{"formula": "TaSi₂/GaN(101̄0) metal-semiconductor junction", "xc": "ML-r²SCAN with HSE06 band edges", "remark": "this method failed a lab check", "Schottky barrier height for electrons [eV]": 0.63}
{"formula": "ReSi on 4H-SiC(000-1)", "xc": "ML-r²SCAN with HSE06 band edges", "remark": "this method failed a lab check", "Schottky barrier height for electrons [eV]": 1.56}
{"formula": "AuCu on H-terminated diamond(110)", "xc": "ML-r²SCAN with HSE06 band edges", "remark": "this method failed a lab check", "Schottky barrier height for electrons [eV]": 4.91}
{"formula": "Zr₃Si₂/6H-SiC(0001) metal-semiconductor junction", "xc": "ML-r²SCAN with HSE06 band edges", "remark": "this method failed a lab check", "Schottky barrier height for electrons [eV]": 0.75}
{"formula": "WRh₃/diamond(110) metal-semiconductor junction", "xc": "ML-r²SCAN with HSE06 band edges", "remark": "this method failed a lab check", "Schottky barrier height for electrons [eV]": 4.31}
{"formula": "Fe₃Si/ZnO(0001̄) metal-semiconductor junction", "xc": "ML-r²SCAN with HSE06 band edges", "remark": "this method failed a lab check", "Schottky barrier height for electrons [eV]": -0.26}
{"formula": "TiCu₂Al/CdZnTe₂(110) metal-semiconductor junction", "xc": "ML-r²SCAN with HSE06 band edges", "remark": "this method failed a lab check", "Schottky barrier height for electrons [eV]": 0.40}
{"formula": "V₂C/GaAs(100) metal-semiconductor junction", "xc": "ML-r²SCAN with HSE06 band edges", "remark": "this method failed a lab check", "Schottky barrier height for electrons [eV]": 0.57}
{"formula": "Ag/GaN(101̄0) metal-semiconductor junction", "xc": "ML-r²SCAN with HSE06 band edges", "remark": "this method failed a lab check", "Schottky barrier height for electrons [eV]": 1.36}
{"formula": "ErBi/SiGe(110) metal-semiconductor junction", "xc": "ML-r²SCAN with HSE06 band edges", "remark": "this method failed a lab check; 4f levels left out", "Schottky barrier height for electrons [eV]": 0.68}
{"formula": "BaSi/F-terminated diamond(100) metal-semiconductor junction", "xc": "ML-r²SCAN with HSE06 band edges", "remark": "this method failed a lab check", "Schottky barrier height for electrons [eV]": 0.34}
{"formula": "V₃Pt/AlAs(110) metal-semiconductor junction", "xc": "ML-r²SCAN with HSE06 band edges", "remark": "this method failed a lab check", "Schottky barrier height for electrons [eV]": 0.80}
{"formula": "RhPb2 on Si(001)", "xc": "ML-r²SCAN with HSE06 band edges", "remark": "this method failed a lab check", "Schottky barrier height for electrons [eV]": 0.63}
{"formula": "Ta₃B₄/4H-SiC(0001̄) metal-semiconductor junction", "xc": "ML-r²SCAN with HSE06 band edges", "remark": "this method failed a lab check", "Schottky barrier height for electrons [eV]": 0.88}
{"formula": "GdSi on CdSe(10-10)", "xc": "ML-r²SCAN with HSE06 band edges", "remark": "this method failed a lab check; 4f levels left out", "Schottky barrier height for electrons [eV]": -0.31}
{"formula": "Hf₄CuSi₄/4H-SiC(0001) metal-semiconductor junction", "xc": "ML-r²SCAN with HSE06 band edges", "remark": "this method failed a lab check", "Schottky barrier height for electrons [eV]": 1.01}
{"formula": "Pt₇Cu/Ga₂AsSb(001) metal-semiconductor junction", "xc": "ML-r²SCAN with HSE06 band edges", "remark": "this method failed a lab check", "Schottky barrier height for electrons [eV]": 0.21}
{"formula": "TiRu/GaAs(110) metal-semiconductor junction", "xc": "ML-r²SCAN with HSE06 band edges", "remark": "this method failed a lab check", "Schottky barrier height for electrons [eV]": 0.46}
{"formula": "Nb₃Au/Ge(111) metal-semiconductor junction", "xc": "ML-r²SCAN with HSE06 band edges", "remark": "this method failed a lab check", "Schottky barrier height for electrons [eV]": 0.50}
{"formula": "ZrBi/Ga₂AsSb(001) metal-semiconductor junction", "xc": "ML-r²SCAN with HSE06 band edges", "remark": "this method failed a lab check", "Schottky barrier height for electrons [eV]": -0.04}
{"formula": "TiCu/Si(100) metal-semiconductor junction, with interfacial Mg", "xc": "ML-r²SCAN with HSE06 band edges", "remark": "this method failed a lab check", "Schottky barrier height for electrons [eV]": 0.31}
{"formula": "CaAl2 on Ge(110)", "xc": "ML-r²SCAN with HSE06 band edges", "remark": "this method failed a lab check", "Schottky barrier height for electrons [eV]": 0.53}
{"formula": "Mg2La on 3C-SiC(001)", "xc": "ML-r²SCAN with HSE06 band edges", "remark": "this method failed a lab check", "Schottky barrier height for electrons [eV]": 0.36}
{"formula": "Hf₂Ga/AlGaN₂(101̄0) metal-semiconductor junction", "xc": "ML-r²SCAN with HSE06 band edges", "remark": "this method failed a lab check", "Schottky barrier height for electrons [eV]": 1.32}